Surrogate-model predictions

[ML-r2SCAN+rVV10] Nb3Te(111)/ZnSb(001) (remark: this method failed a lab check: work of separation): work of separation per unit area = 2.4 J/m²
[ML-r2SCAN+rVV10] HfIr3(111)/4H SiC(11-20) (remark: this method failed a lab check: work of separation): work of separation per unit area = 4.3 J/m²
[ML-r2SCAN+rVV10] Sr4As2O(110)/cubic ZrO2(110): work of separation per unit area = 0.8 J/m²
[ML-r2SCAN+rVV10] ZrB2(0001)/CuGaSe2(101) (remark: this method failed a lab check: work of separation): work of separation per unit area = 2.9 J/m²
[ML-r2SCAN+rVV10] CuInTe2(110)/ScNiBi(110): work of separation per unit area = 1.7 J/m²
[ML-r2SCAN+rVV10] ErAuSn(110)/WSe2(0001): work of separation per unit area = 0.8 J/m²
[ML-r2SCAN+rVV10] P63mc ZnO(0001)A on R-3m NaRhO2(0001): work of separation per unit area = 1.6 J/m²
[ML-r2SCAN+rVV10] HfB2(0001)/BaPdS2(110) (remark: this method failed a lab check: work of separation): work of separation per unit area = 3.2 J/m²
[ML-r2SCAN+rVV10] P6222 NbSi2(10-10) on P63/mmc Ho(0001): work of separation per unit area = 3.5 J/m²
[ML-r2SCAN+rVV10] NbB(010)/Mo3B2(110): work of separation per unit area = 5.6 J/m²
[ML-r2SCAN+rVV10] Fm-3m Ni(100) on Pn-3m SiC2N4(100) (remark: this method failed a lab check: work of separation): work of separation per unit area = 1.7 J/m²
[ML-r2SCAN+rVV10] cubic C(111)/KBr(110): work of separation per unit area = 0.3 J/m²